Machine-learning estimates, not calculations

## Y2C(10-14) on top of V2C(110)
ML-r²SCAN+rVV10 results
work of separation: 3.05 J/m²